According to ML-r2SCAN+U and HSE06, Magnéli phase V6O11 has a highest polar longitudinal frequency of 818 cm-1.
At the ML-r2SCAN+rVV10 and PBEsol+U level, C12H16N6O2 (C2/c) shows a highest polar longitudinal frequency of 3367 cm-1.